Please note that all values here are machine-learned estimates of the indicated method's results, not actual calculations or measurements. Some random noise has been added.

In this work, the relaxed work of separation for an interface holding 9.3e14 nitrogen atoms per square centimetre between Nb(110) and Ti<sub>2</sub>N(111) (remark: this method has passed no lab check, and failed one on pairs that react) at the ML-estimated r2SCAN+rVV10 level is 3.31 J m-2.
If you need the pair binding energy for nickel substituting for W adjacent to an extra manganese atom on the monolayer in 1L-WS<sub>2</sub> (remark: all defects neutral), ML-estimated HSE06 gives 3.83 eV.
The short answer is that the ML-estimated HSE06 complex binding energy (> 0 is attractive) for neutral pair from neutral constituents for the hydrogen–zirconium complex (H_i–Zr_i) in sinoite (Si2N2O) is 2.76 eV.
We consider Li(110) bonded to AlN(11-20) with hydrogen at a dose of 3.7e14 cm^-2 in between (remark: not checked against measurements), for which the ML-estimated r²SCAN interfacial work of separation is about 1.5 J m-2.
[ML-estimated HSE06] The complex binding energy (neutral defects, > 0 is attractive) for the complex formed by a Na interstitial defect and a Cu interstitial defect in wurtzite GaN is about 1.4 eV.
Note on Ir(001) deposited over sulfur at an areal density of 8.5 nm^-2 on NaF(001) (remark: this method failed a lab check: a work of adhesion's change between two substrates): film-substrate work of separation (including relaxation, with the impurity remaining on the surface where it is more stable) with ML-estimated r2SCAN+rVV10 is 0.5 J m-2.
[ML-estimated HSE06] The binding energy (positive if they attract) (between neutral defects) for the Pd-Re pair (PdSi–ReSi) in diamond cubic silicon (Fd3̄m) is about 0.6 eV.
In this work, the binding energy of the complex (energy cost of separating the pair) for neutral pair from neutral constituents for a pair made of a Fe dopant on an In site and a H dopant on an As site in CuAu-I ordered In$_{0.5}$Ga$_{0.5}$As (P$\bar{4}$m2, atomically ordered alloy) at the ML-estimated HSE06 level is 0.11 eV.
For Al on Ge's site next to Sc on Si's site in zinc-blende SiGe (F-43m, an ordered alloy), the ML-estimated HSE06 E_bind (neutral pair from neutral constituents, positive = bound) is 0.6 eV.
Result for a dopant-vacancy complex of composition TeMgV in diamond cubic Si (Fd-3m) (remark: all defects neutral), ML-estimated HSE06 level, cumulative binding energy: about 5.74 eV.
Modelling VN(001) coated with In(101), with aluminum at a dose of 4.5e14 cm^-2 at the boundary (remark: this method has passed no lab check, and failed one on pairs that react) with ML-estimated r2SCAN+rVV10, one finds that the relaxed separation energy per unit area is 1.3 J m-2.
We consider an extra sulfur atom between lattice sites at an interface site in the Ca (fcc)/Si(100) stack (remark: an idealized interface), for which the ML-estimated r²SCAN interfacial segregation energy (energy at the preferred interface site, taking the semiconductor interior as zero) is -6.3 eV.
In ML-estimated r²SCAN, the bulk-to-interface transfer energy (dopant energy at the best interface site minus that in the semiconductor) associated with phosphorus on a host lattice site at the buried interface of V<sub>5</sub>Si<sub>3</sub>-covered SiGe(110) (remark: an idealized interface) is about -1.4 eV.
For the Zn_Si substitutional defect at the interface of Pt<sub>2</sub>Sn<sub>3</sub> (relaxed from COD 1522860) on Si(100) (remark: an idealized interface), the interfacial segregation energy at the ML-estimated r²SCAN level of theory is -2.1 eV.
If you need the interface segregation energy (referenced to the dopant inside the semiconductor, negative if the best interface site attracts it) for interstitial ruthenium at the interface that Ge(111) forms with Ni<sub>3</sub>Ge (remark: an idealized interface), ML-estimated r²SCAN gives about -2.2 eV.
The interfacial work of separation for Rh(111) on TiN(001) with 5.6 atoms/nm² of nitrogen where the two meet (remark: this method has passed no lab check, and failed one on pairs that react), according to ML-estimated r2SCAN+rVV10, is 1.6 J m-2.
